Properties predicted by machine learning for real and hypothetical materials

Within ML-DFT (r2SCAN), C11H11BrN4Se2 [Cc] is found to have an Eg (r2SCAN, no SOC) of 2.4 eV.

monoclinic ZnSr2F6 [P21/c] was studied in ML-DFT (r2SCAN), where its Eg (r2SCAN, no SOC) equals 6.1 eV.

C4H14Ga2N2S5 [C2/c] was studied in ML-DFT (r2SCAN), where its Eg (r2SCAN, no SOC) equals 3.3 eV.

orthorhombic SbO5P [Fddd] was studied in ML-DFT (r2SCAN), where its Eg (r2SCAN, no SOC) equals 3.3 eV.